Estimates, from a fitted model

Columns: ML-estimated shear modulus [GPa]; ML-estimated energy of formation [eV/atom]; ML-estimated melting point [kelvins]
TaNbW = 75 -0.05 2861
Sr3Sc2S6 = 33.9 -2.3 1771
CoOs = 159 0.05 2226
SrY2Al2O7 = 109 -3.7 2076
PtHO = 31.1 -0.46 860
YbNbZn = 34.7 -0.21 1259
Er0.85Ho0.15 = 27.6 -0.08 1639
BaAl4Te7 = 14.5 -0.9 1264